crystal	method	remark	result
amorphous Nb0.7Mg0.3O2.05 on monolayer MoS2	ML-r2SCAN with hybrid band edges	a learned potential made the glass; this method failed a lab check	conduction band offset (CBO, Nb0.7Mg0.3O2.05 relative to MoS2) 1.05 eV
a-Ge41Si5Se54 (at.%)	an ML model of a learned potential	-	dens. 4.44 g/cc